Machine-learning estimates, not calculations

1. Ti(0001)/layered boron nitride-type BN(0001) stack: estimated r2SCAN+rVV10 (remark: this method failed its lab check) work of separation 0.76 J/m²
2. TiC(100) on TiGa3(001): estimated r2SCAN+rVV10 work of separation 2.36 J/m²
3. SrTl(111) on TiSb2(112): estimated r2SCAN+rVV10 work of separation 1.52 J/m²
4. InN(0001)A on CaAgP(0001): estimated r2SCAN+rVV10 work of separation 2.04 J/m²